Estimates, from a fitted model

Columns: ML-estimated band gap [eV]; ML-estimated formation enthalpy [eV/atom]; ML-estimated total thermal conductivity [W/(m K)]
ZrS₀.₄₆Se₁.₅₄: 1.25 -1.57 5.2
Ce₂Nb₂Fe₂O₁₁: 2.06 -2.89 2.4
Mo₃As₂C₁₅O₁₅ (space group P-1): 3.07 -0.69 4.1
Al3As2AgS2: 2.18 -0.75 2.2
Sn₀.₉Cr₀.₁Br₂: 2.36 -0.84 0.56
BaMn₄Co₃O₁₂: 1.34 -1.94 3.1
B₂Te₃: 1.58 0.06 6.7
PbSn₆Te₁₀: 0.26 -0.27 0.58
La3AlCuS7: 2.55 -1.96 1.1
Cd0.79Hg0.21Se: 0.97 -0.62 1.6
ordered Ag₂Se₀.₅Te₀.₅: 0.14 -0.12 0.24
CoP₄: 0.25 -0.41 19
ordered Ba₀.₅Sr₀.₅AsAg: 0.67 -0.85 1.6
Ba₁.₄₅ZnSr₀.₅₅WO₆: 3.62 -2.72 2.2
Eu2GeO4: 2.32 -2.87 3.0
AlAs₀.₃P₀.₇: 2.23 -0.76 27
BaNiB₂O₅ (space group Immm): 3.34 -2.55 3.4
Pr₂H₃N: 1.36 -0.96 4.3
Pd₀.₉₅Ni₀.₀₅ZnO₂: 1.47 -1.18 8
Cs₂Se: 3.26 -1.32 0.78
ZnW₀.₄₈Mo₀.₅₂O₄: 3.46 -2.02 2.1
RbGaSe₂: 2.71 -1.12 1.5
MoP2O2F4: 3.15 -2.35 3.2
P0.25Ge0.75: 0.63 -0.05 8
BiFe₀.₉₉Ni₀.₀₁O₃: 2.26 -1.47 3.5
Tl₂Se₂.₈₂O₀.₁₈: 1.10 -0.25 0.38
Mg2In2Ag4W3O16: 2.81 -1.85 1.2
CuAsGaS₃: 1.94 -0.53 1.5
Zn₄CrBiSeS₆: 1.46 -0.80 0.9
Ga₀.₃₉₈In₀.₅₉₇Se₀.₉₉₅B₀.₀₁: 1.12 -0.58 1.1
K₂SiCl₆: 5.40 -1.83 0.9
NaSrAsO4: 5.15 -2.40 2.5